Crystal; Symmetry; Method; Resistivity × MFP along the best axis [×10⁻¹⁶ Ω m²]
Ti6AlCoC2; P63/mmc; ML-r²SCAN; 14.9
Ga3Ir2NiMoZr2; Amm2; ML-r²SCAN; 14.9
Al2NiNb6; P-62m; ML-r²SCAN; 8.7
Ag2TiSr5; I4/mcm; ML-r²SCAN; 41.2
ScTi4In; Cmmm; ML-r²SCAN; 18.8
Co2Tb2Br; P63/mmc; ML-r²SCAN; 24.4
SnPd9La2; Cmmm; ML-r²SCAN; 16.6
Ga4Pt2La3; C2/m; ML-r²SCAN; 22.1
CaBe4Cu3P2Pt6; I4mm; ML-r²SCAN; 15.9
AgFeMg2N; P4/mmm; ML-r²SCAN; 18.5
Zr5SiIr6; C2/m; ML-r²SCAN; 15.0
PtCa3Ge3; C2/m; ML-r²SCAN; 17.7
ordered Hf3Al1.5Ga0.5; P2/m; ML-r²SCAN; 14.3
ZrMnB4; Pbam; ML-r²SCAN; 21.3
NiAuSi; Pnma; ML-r²SCAN; 10.6
Sc2Sb3Cu6; P-62m; ML-r²SCAN; 18.9